# ML estimates for materials that may not exist (not calculations)

ML-r²SCAN predicts that PdAlGeSe4 (I-4) has a mn* parallel to the (001) plane of 1.67 m_e.
ML-r²SCAN+U predicts that Sr3NiPa2O9 (P4/mmm) has a mn* parallel to the (001) plane of 16.2 m_e.
ML-r²SCAN predicts that Sr3PbHf2O9 (P-3m1) has a mn* parallel to the (001) plane of 0.53 m_e.
ML-r²SCAN predicts that Tl2PbF4 (I4/mmm) has a mn* parallel to the (001) plane of 0.49 m_e.
ML-r²SCAN+rVV10 gives K7Mg8Br21Cl2 (P-6m2) a mn* parallel to the (001) plane of 0.40 m_e.
ML-r²SCAN+rVV10 predicts that SrBr2 (P42/mnm) has a mn* parallel to the (001) plane of 0.40 m_e.
ML-r²SCAN gives RbPrCr2O8 (P-3) a mn* parallel to the (001) plane of 2.9 m_e.
ML-r²SCAN+U gives Cs2KBa3F12 (R-3m) a mn* parallel to the (001) plane of 13.4 m_e.